an ML model of the study of a defect (r2SCAN+rVV10, against HSE06's band edges) predicts that a K dopant on a Ba site in BaO (Pbcm) (remark: further charges may be stable) has a defect formation energy at mid-gap under the most favorable growth conditions of -0.72 eV. ML-r2SCAN with HSE06 band edges gives Mn on B's site in B2O3 (Pbcn) (in the growth that favours it most) (remark: further charges may be stable) a defect formation energy at mid-gap of 1.41 eV. an ML model of the study of a defect (r2SCAN, against HSE06's band edges) predicts that a Zn interstitial defect in wurtzite-stannite Cu$_{2}$MgSiS$_{4}$ (remark: further charges may be stable) has a defect formation energy at mid-gap under the most favorable growth conditions of 3.71 eV. ML-r2SCAN with HSE06 band edges predicts that N on Se's site in CuZnGaSe3 (Cm) (in the growth that favours it most) (remark: further charges may be stable) has a defect formation energy at mid-gap of 1.82 eV. ML-r2SCAN with HSE06 band edges predicts that a Ba dopant on a S site in Ga$_{2}$S$_{3}$ (I4$_{1}$/amd) (in the growth limit that most favours this defect) (remark: further charges may be stable) has a defect formation energy at mid-gap of 2.44 eV. ML-r2SCAN with HSE06 band edges predicts that a Zn dopant on an In site in InAlO$_{3}$ (P6$_{3}$/mmc) (in the growth limit that most favours this defect) (remark: further charges may be stable) has a defect formation energy at mid-gap of 0.98 eV. an ML model of the study of a defect (r2SCAN, against HSE06's band edges) predicts that interstitial Cl in ZnTe (P-3m1) (remark: further charges may be stable) has a defect formation energy at mid-gap under the most favorable growth conditions of 1.24 eV. ML-r2SCAN with HSE06 band edges gives antisite W on the Tl sublattice in Tl$_{2}$W$_{2}$O$_{9}$ (Pbcn) (in the growth limit that most favours this defect) (remark: further charges may be stable) a defect formation energy at mid-gap of -0.59 eV. ML-r2SCAN with HSE06 band edges gives antisite Cu on the Zn sublattice in Sr$_{9}$Cu$_{2}$Zn$_{4}$O$_{14}$ (C2/m) (in the growth limit that most favours this defect) (remark: further charges may be stable) a defect formation energy at mid-gap of 0.80 eV. ML-r2SCAN with HSE06 band edges gives a Tl vacancy in Tl$_{2}$MoSe$_{4}$ (I-42m) (in the growth limit that most favours this defect) (remark: further charges may be stable) a defect formation energy at mid-gap of 0.20 eV. ML-r2SCAN with HSE06 band edges predicts that Al on Be's site in CuBeAlSe3 (Cm) (in the growth that favours it most) (remark: further charges may be stable) has a defect formation energy at mid-gap of 0.91 eV. ML-r2SCAN with HSE06 band edges gives an As substitutional on O in M-terbium tantalate (optimal growth conditions for forming the defect) (remark: further charges may be stable) a defect formation energy at mid-gap of 3.58 eV. an ML model of the study of a defect (r2SCAN+rVV10, against HSE06's band edges, with one trapped carrier's self-interaction removed) predicts that antisite Pb on the I sublattice in SrPbI (C2/m) (remark: further charges may be stable) has a defect formation energy at mid-gap under the most favorable growth conditions of 0.58 eV. ML-r2SCAN with HSE06 band edges gives antisite Ag on the In sublattice in AgInS$_{2}$ (R-3m) (in the growth limit that most favours this defect) (remark: further charges may be stable) a defect formation energy at mid-gap of 1.02 eV. ML-r2SCAN+rVV10 with HSE06 band edges predicts that Ca vacancy in Ca2MgSb2 (Cmc21) (in the growth that favours it most) (remark: further charges may be stable) has a defect formation energy at mid-gap of 1.16 eV. ML-r2SCAN with HSE06 band edges predicts that interstitial N in C21H23NO5S (P1) (in the growth that favours it most) (remark: further charges may be stable) has a defect formation energy at mid-gap of 3.01 eV. ML-r2SCAN with HSE06 band edges predicts that a C dopant on an O site in La$_{2}$(SO$_{3}$)$_{3}$ (Pnma) (in the growth limit that most favours this defect) (remark: further charges may be stable) has a defect formation energy at mid-gap of 3.79 eV. ML-r2SCAN with HSE06 band edges gives Cl on O's site in LaNb7O12 (P21/c) (in the growth that favours it most) (remark: further charges may be stable) a defect formation energy at mid-gap of 1.52 eV. an ML model of the study of a defect (r2SCAN+rVV10, against HSE06's band edges) gives a H interstitial defect in AgZnYSe$_{3}$ (Cm) (remark: further charges may be stable) a defect formation energy at mid-gap under the most favorable growth conditions of 1.73 eV. an ML model of the study of a defect (r2SCAN, against HSE06's band edges) gives interstitial O in ErAsO4 (I41/a) (remark: further charges may be stable) a defect formation energy at mid-gap under the most favorable growth conditions of 3.67 eV. an ML model of the study of a defect (r2SCAN+rVV10, against HSE06's band edges) predicts that Co on V's site in V2O5 (Pnma) (remark: further charges may be stable) has a defect formation energy at mid-gap under the most favorable growth conditions of 2.72 eV. ML-r2SCAN with HSE06 band edges gives Ca vacancy in Sr2CaO3 (P-3m1) (in the growth that favours it most) (remark: further charges may be stable) a defect formation energy at mid-gap of 0.79 eV. ML-r2SCAN+rVV10 with HSE06 band edges predicts that a P interstitial defect in ordered MgTe$_{0.5}$Se$_{0.5}$ (Cm) (in the growth limit that most favours this defect) (remark: further charges may be stable) has a defect formation energy at mid-gap of 2.59 eV. ML-r2SCAN with HSE06 band edges predicts that a La dopant on a Ca site in CaMg(CO$_{3}$)$_{2}$ (R-3) (in the growth limit that most favours this defect) (remark: further charges may be stable) has a defect formation energy at mid-gap of 0.68 eV. an ML model of the study of a defect (r2SCAN, against HSE06's band edges) gives a W substitutional on Cu in Y3CuSnSe7 (P6_3) (remark: further charges may be stable) a defect formation energy at mid-gap under the most favorable growth conditions of 2.60 eV. ML-r2SCAN with HSE06 band edges gives Ta on Hf's site in KCuHfSe3 (P21/m) (in the growth that favours it most) (remark: further charges may be stable) a defect formation energy at mid-gap of 0.73 eV. ML-r2SCAN with HSE06 band edges gives a Si dopant on a Ga site in CuGa$_{2}$AsS$_{2}$ (I-4m2) (in the growth limit that most favours this defect) (remark: further charges may be stable) a defect formation energy at mid-gap of 0.43 eV. ML-r2SCAN+rVV10 with HSE06 band edges gives a H interstitial defect in Ca$_{2}$Bi$_{2}$Se$_{5}$ (P-3m1) (in the growth limit that most favours this defect) (remark: further charges may be stable) a defect formation energy at mid-gap of 1.38 eV. ML-r2SCAN with HSE06 band edges gives antisite C on the H sublattice in C$_{6}$H$_{13}$O$_{3}$P (P2$_{1}$/m) (in the growth limit that most favours this defect) (remark: further charges may be stable) a defect formation energy at mid-gap of 2.32 eV. ML-r2SCAN with HSE06 band edges predicts that a H interstitial defect in FePS (P2$_{1}$/c) (in the growth limit that most favours this defect) (remark: further charges may be stable) has a defect formation energy at mid-gap of 1.42 eV. ML-r2SCAN with HSE06 band edges predicts that interstitial Br in KCrBrF$_{3}$ (P-1) (in the growth limit that most favours this defect) (remark: further charges may be stable) has a defect formation energy at mid-gap of 2.69 eV. ML-r2SCAN with HSE06 band edges gives Al on Mg's site in Mg3N2 (Ia-3) (in the growth that favours it most) (remark: further charges may be stable) a defect formation energy at mid-gap of -0.60 eV.